crystal  symmetry  theory  result
CdV<sub>2</sub>Nb<sub>2</sub>Gd<sub>4</sub>O<sub>16</sub>  #2  ML-DFT-r2SCAN  cohesive energy 6.56 eV/atom
InBeHgF<sub>4</sub>  #11  ML-DFT-HSE06  estimated least direct gap 1.05 eV
MgZn<sub>2</sub>SeO<sub>6</sub>  #4  ML-r²SCAN+U  Young's modulus 158 GPa
W<sub>7</sub>Mn<sub>22</sub>TiN<sub>31</sub>  #44  ML-DFT-r2SCAN  sunlight absorbed by an opaque piece 57.7 %
Zn<sub>3</sub>Co<sub>2</sub>Sb<sub>4</sub>  #14  ML-r²SCAN+rVV10  estimated band gap with spin-orbit coupling 0.00 eV
Ag<sub>3</sub>FeSr<sub>4</sub>  #6  ML-DFT-r2SCAN  reflectance (633 nm) 59.2 %
Al<sub>2</sub>K<sub>5</sub>B<sub>3</sub>Br<sub>20</sub>  #146  ML-r²SCAN + SOC  conduction spin splitting 0.0 meV
Cr<sub>4</sub>Bi<sub>3</sub>YS<sub>12</sub>  #6  ML-r²SCAN+U  minimum lattice thermal conductivity 0.714 W/(m K)